compound, theory, remark, ideal work of separation [J/m2]
P63/mmc WSe2(0001) on I-42d CuInSe2(103), ML-r2SCAN+rVV10, this method failed a lab check, 0.2
KI(110) [Fm-3m]/AgCl(110) [Fm-3m] interface, ML-r2SCAN+rVV10, this method failed a lab check, 0.5
SrHBr(001) [P4/nmm]/AlN(10-10) [P63mc] interface, ML-r2SCAN+rVV10, this method failed a lab check, 0.5
Nb(110) [Im-3m]/ZrGeTe4(010) [Cmc21] interface, ML-r2SCAN+rVV10, this method failed a lab check, 1.9
I41/amd Sn(110) on F-43m InAs(110), ML-r2SCAN+rVV10, this method failed a lab check, 0.9
FeF2(110) [P42/mnm]/Y2SiO5(20-1) [C2/c] interface, ML-r2SCAN+rVV10, this method failed a lab check, 1.5
"ScNbO4(110) [P2/c]/BaSnO3(100) [Pm-3m] interface, fit 4", ML-r2SCAN+rVV10, this method failed a lab check, 1.6
"Ag2F(01-11) [P-3m1]/Au(100) [Fm-3m] interface, fit 2", ML-r2SCAN+rVV10, this method failed a lab check, 1.6
In(110) [I4/mmm]/YPtSb(110) [F-43m] interface, ML-r2SCAN+rVV10, this method failed a lab check, 1.5
NbPd3(001) [I4/mmm]/HfTe5(010) [Cmcm] interface, ML-r2SCAN+rVV10, this method failed a lab check, 1.7
Ni2In3(0001) [P-3m1]/Cr3C(001) [Pnma] interface, ML-r2SCAN+rVV10, this method failed a lab check, 3.5
RbNdS2(0001) [R-3m]/AlP(110) [F-43m] interface, ML-r2SCAN+rVV10, this method failed a lab check, 0.2